Machine-learning estimates for possibly hypothetical materials

| Compound | Space group | Theory | Result |
|---|---|---|---|
| Cu3MnSe4 | P-43m | ML-r2SCAN | lead of parallel spins over the best other order 15 meV per magnetic atom |
| Cu1 Fe3 Sb2 Sc3 | P-62m | ML-r2SCAN | spin polarisation of current 37 % |